README: all listed values are machine-learned estimates of what the stated method would give and should not be cited as calculations or measurements. Some random noise has been added.

For the pair dissociation energy (energy needed to split the neutral pair into isolated neutral defects) for the Nb-on-Ge substitution as a nearest neighbour of the W-on-Si substitution in SiGe, ordered as zinc blende (the real alloy is random), the ML-predicted HSE06 value is 2.0 eV.
For SiGe, ordered as zinc blende (the real alloy is random) with a single Zr interstitial sitting right next to an extra F atom between lattice sites, the ML-predicted HSE06 binding energy (neutral pair relative to its separate neutral parts, positive if bound) is 1.5 eV.
The ML-predicted HSE06 data give the binding energy (energy released when two neutral defects form a neutral pair) for a defect pair in SiGe, ordered as zinc blende (the real alloy is random) with one O atom in an interstitial position next to the O interstitial as 0.64 eV.
Property: incremental interstitial binding energy; system: the Mn interstitial added to a vacancy decorated with three Be on adjacent substitutional sites in germanium (remark: all defects neutral); ML-predicted HSE06 value: 2.26 eV.
With exchange and correlation described by ML-predicted HSE06, the binding energy (separated minus paired, all defects neutral) for one C atom in place of a host Si atom adjacent to O at an interstitial site in SiGe, ordered as zinc blende (the real alloy is random) is about 0.4 eV.
Question: For a vacant site bordered by two As and two Ge in substitutional positions in silicon, what is the total complex binding energy (summed formation energies of the neutral constituents minus that of the neutral cluster) in ML-predicted HSE06? Answer: 4.3 eV.
Property: binding energy (neutral pair relative to its separate neutral parts, positive if bound); system: the nearest-neighbour configuration of the Pd interstitial and Cd on the Ge sublattice in SiGe, ordered as zinc blende (the real alloy is random); ML-predicted HSE06 value: about 1.4 eV.
Result for an interstitial Fe atom next to Ta substituting for Si in SiGe, ordered as zinc blende (the real alloy is random), ML-predicted HSE06 level, pair binding energy (neutral charge states, negative if unbound): about 1.9 eV.
Property: defect-defect binding energy; system: the 1NN complex of N substituting for Si with a single Y atom replacing Si in SiGe (F-43m) (remark: all defects neutral); ML-predicted HSE06 value: about 1.5 eV.
With exchange and correlation described by ML-predicted HSE06, the binding energy for a defect pair in SiGe, ordered as zinc blende (the real alloy is random) with the P-on-Si substitution next to the In_Ge substitutional defect (remark: all defects neutral) is about 1.9 eV.
Method: ML-predicted HSE06; property: incremental binding energy (separate cluster and interstitial minus the combined complex, all neutral); structure: a single vanadium interstitial added to a vacancy decorated with one Bi on adjacent substitutional sites in germanium; value: 2.5 eV.
The total vacancy-dopant binding energy obtained with ML-predicted HSE06 for the dopant-decorated vacancy Te2BeV in Ge (Fd-3m) (remark: all defects neutral) is 5.5 eV.
Note on the first-neighbour pair formed by P occupying one Ge site and the Cd-on-Ge substitution in SiGe, ordered as zinc blende (the real alloy is random): pair binding energy (energy of the isolated neutral defects minus that of the neutral pair) with ML-predicted HSE06 is 1.2 eV.
The ML-predicted HSE06 functional places the pair dissociation energy (energy needed to split the neutral pair into isolated neutral defects) for Be substituting for Si and one Sc atom in place of a host Si atom side by side in Si at 1.86 eV.
The short answer is that the ML-predicted HSE06 binding energy of the added interstitial for one N atom in an interstitial position attached to a cluster of four In substituted next to a vacancy in Si (Fd-3m) (remark: all defects neutral) is 1.9 eV.
